Estimated by a model fitted to DFT

{"compound": "beta-Ga2O3", "space_group": "C2/m", "system": "As on O's site next to N on O's site", "method": "estimated HSE06", "remark": "shallow levels aren't counted", "transition level below conduction band (+2/+1) [eV]": 1.87}
{"compound": "hafnon, HfSiO4", "system": "Be on Si's site next to Nb on Si's site", "method": "surrogate HSE06", "remark": "shallow levels aren't counted", "depth of the +2/+1 level below the CBM [eV]": 7.03}
{"compound": "hexagonal GaN", "system": "nearest-neighbor pair of a Mn atom at an interstitial site and an Y atom occupying a Ga site", "method": "estimated HSE06", "remark": "shallow levels aren't counted", "energy of the +1/0 transition below the conduction band bottom [eV]": 0.88}
{"compound": "HfZrO4", "space_group": "Pc", "system": "Y on the Hf sublattice and one In atom in place of a host Hf atom side by side, an ordered alloy", "method": "surrogate HSE06", "remark": "shallow levels aren't counted", "transition level below conduction band (+1/0) [eV]": 5.06}
{"compound": "4H-SiC", "system": "nearest-neighbor pair of rhenium at a silicon site and magnesium in place of one silicon atom", "method": "surrogate HSE06", "remark": "shallow levels aren't counted", "depth of the -1/-2 level below the CBM [eV]": 0.39}
{"compound": "α-quartz silicon dioxide", "system": "interstitial Li atom next to an interstitial vanadium atom", "method": "ML-hybrid DFT (HSE06)", "remark": "shallow levels aren't counted", "donor level (+/0) below E_c [eV]": 2.63}
{"compound": "crystalline InGaZnO4, with Ga and Zn ordered in rows", "system": "B on Zn's site next to Re on Ga's site", "method": "estimated HSE06", "remark": "shallow levels aren't counted", "transition level below conduction band (+2/+1) [eV]": 0.42}
{"compound": "α-Al2O3", "system": "first-neighbour pair formed by substitutional Be on the Al site and Mg substituting for Al", "method": "ML-predicted HSE06", "remark": "shallow levels aren't counted", "+2/+1 thermodynamic level below the CBM [eV]": 7.99}
{"compound": "monoclinic ZrO2", "space_group": "P21/c", "system": "nearest-neighbour configuration of the Sr_Zr substitutional defect and one C atom in place of a host Zr atom", "method": "ML-HSE06", "remark": "shallow levels aren't counted", "transition level below conduction band (-2/-4) [eV]": 0.57}
{"compound": "diamond cubic Si", "space_group": "Fd-3m", "system": "one Na atom in an interstitial position as a nearest neighbour of Te substituting for Si", "method": "surrogate HSE06", "remark": "shallow levels aren't counted", "depth of the +3/+2 level below the CBM [eV]": 0.91}
{"compound": "2H-MoS2", "space_group": "P63/mmc", "system": "extra, interstitial N atom beside substitutional Re on the Mo sublattice", "method": "ML-estimated HSE06", "remark": "shallow levels aren't counted", "charge transition level (+2/+1) below the conduction band minimum [eV]": 1.4}
{"compound": "zinc-blende GaSb", "system": "complex of substitutional Mg on the Ga sublattice and Sr at a Ga site", "method": "ML-HSE06", "remark": "shallow levels aren't counted", "charge transition level (-1/-2) below the conduction band minimum [eV]": 0.54}
{"compound": "wurtzite AlN", "system": "1NN complex of a single Mn atom replacing Al with S substituting for N", "method": "ML-HSE06", "remark": "shallow levels aren't counted", "0/-1 transition level relative to the CBM (downward) [eV]": 0.2}
{"compound": "monoclinic HfO2", "system": "Ag on Hf's site next to Sn on Hf's site", "method": "ML-estimated HSE06", "remark": "shallow levels aren't counted", "distance of the 0/-1 level below the conduction band [eV]": 4.81}
{"compound": "zircon-type ZrSiO4", "system": "Hf on Si's site next to Mg on Si's site", "method": "estimated HSE06", "remark": "shallow levels aren't counted", "distance of the +2/+1 level below the conduction band [eV]": 6.26}